A fitted model's guesses for real and hypothetical materials (not first-principles results)

| Compound | Space group | Theory | Poisson's ratio |
|---|---|---|---|
| IrCoNb | No. 194 | ML-r²SCAN | 0.298 |
| La5Y6Ag9Ir9Ru2 | P4/mmm | ML-r²SCAN | 0.336 |
| Zn₈PtCa₃ | No. 166 | ML-r²SCAN | 0.283 |
| YScCuB2O | R3m | ML-r²SCAN | 0.228 |
| RuTi₄Ge₃ | No. 140 | ML-r²SCAN | 0.287 |
| RhAgCaSr | No. 38 | ML-r²SCAN | 0.291 |
| Be₄Hf₃ScGe₄ | No. 164 | ML-r²SCAN | 0.183 |
| Ca₃Ge₂Sb₂ | No. 11 | ML-r²SCAN | 0.250 |
| TiMnMg₂O₆ | No. 225 | ML-r2SCAN+U | 0.259 |
| Ga₃Sb₃Ir₂Rh | No. 87 | ML-r²SCAN | 0.314 |
| ZrAg₂Te₃ | No. 12 | ML-r2SCAN+rVV10 | 0.310 |
| CoSrB₃O₇ | No. 67 | ML-r2SCAN+U | 0.234 |
| Mg3Au3Ga2 | C2/m | ML-r²SCAN | 0.389 |
| Hf2MoCo | P4/mmm | ML-r²SCAN | 0.318 |
| Pt₂Rh₄In₂B | No. 139 | ML-r²SCAN | 0.337 |
| Ti₄Cr₂Ba₂O₁₃ | No. 12 | ML-r2SCAN+U | 0.274 |
| MgZn₈ReB₄W₂ | No. 139 | ML-r²SCAN | 0.273 |
| CuRuMg₄La₂ | No. 38 | ML-r²SCAN | 0.297 |
| Ag₄Mg₂CaI₁₀ | No. 70 | ML-r²SCAN | 0.328 |
| NbAl3C4 | Pmm2 | ML-r²SCAN | 0.242 |
| Zr₃PbO₄F₆ | No. 225 | ML-r²SCAN | 0.308 |
| Ti₃Pb₂Sr₂O₁₀ | No. 44 | ML-r²SCAN | 0.263 |
| C₁₆H₂₂O₁₄P₄Pr₂ | No. 2 | ML-r2SCAN+rVV10 | 0.298 |
| Cd₃V₂Mg₆O₁₂ | No. 9 | ML-r²SCAN | 0.292 |
| BaAg3Ga2 | P6/mmm | ML-r²SCAN | 0.342 |
| GaSc₄Fe₇ | No. 2 | ML-r²SCAN | 0.271 |
| Y2Zr5O13 | R3 | ML-r²SCAN | 0.289 |
| Rh₃CoTb₄ | No. 47 | ML-r²SCAN | 0.325 |
| Sr3Au4Sn2 | C2/m | ML-r²SCAN | 0.320 |
| LaNiPt4 | P6/mmm | ML-r²SCAN | 0.328 |
| Ni₂ScCaGe₂ | No. 164 | ML-r²SCAN | 0.253 |
| Gd8Ge3Te4P | R-3m | ML-r²SCAN | 0.232 |